According to ML-r²SCAN, Si8C7 in P-4m2 (for T = 300 K) has a phonon thermal conductivity of the isotopically pure crystal of 210 W/mK. According to ML-HSE, Ba2Ca(BO3)2(11-2) surface in C2/m (from the bulk band edges) has an IP of 5.67 eV. According to ML-r2SCAN+rVV10, glassy Si-Al-Ba-Y-O (cation ratio Si:Al:Ba:Y = 57:29:9:5) (remark: a learned potential made the glass) has an E_form of -3.13 eV/atom. According to ML-r2SCAN+rVV10, Li2ZnS2(010) surface in P21/c has an IP of 5.68 eV. At the ML-r2SCAN+U+rVV10 level, Rb2Mg3V2Ge2Br18 in I4/m shows an effective mass of a hole (m*h) of 3.6 m₀. According to ML-r²SCAN, dilute-limit S incorporation in bcc tungsten has a solution energy relative to the elemental solute of 2.77 eV. According to ML-r2SCAN on a learned potential's paths, oxygen vacancy hopping in MnSi3Pt4O12 in P-1 (ion charge: -2, path: the easiest) has a migration energy barrier of 1.82 eV. According to ML-r2SCAN+rVV10, amorphous Ba56Bi44 oxide (remark: a learned potential made the glass) has an E_form of -2.13 eV/atom. At the ML-r²SCAN level, CuZnBTe3 in Cm shows a high-frequency dielectric constant ε∞ (r2SCAN) of 9.9. According to ML-r2SCAN with HSE06 band edges, Re3B on Ge(110) (remark: this method failed a lab check) has an electron barrier height of 0.47 eV. At the ML-r²SCAN level, a Zr3Tl electrode on a-ZrO2 (remark: a learned potential made the glass; this method failed a lab check) shows an effective work function (EWF) of 3.71 eV. According to ML-r²SCAN, the (100) surface of BaSm2ZnO5 in Pnma (from the bulk band edges) (remark: 4f levels left out) has an IP of 4.44 eV. According to ML-PBEsol with spin–orbit coupling, Hf2ZrV9S18 in C2/m has a resistivity ρ at 300 K of 211 μΩ·cm. According to ML-RPBE, the (0001) surface of Li2Yb2Pt15 in R-3m has a CH3 adsorption energy using the revised PBE functional of Hammer, Hansen and Nørskov of 0.64 eV. At the ML-r²SCAN level, Pd2TiO6 in C2/m (remark: without LO-TO splitting) shows a highest optical phonon frequency at Γ of 662 cm⁻¹. According to ML-r2SCAN+U, Mg3GeRuO6 in C2/c has an effective mass of a hole (m*h) of 4.5 m₀.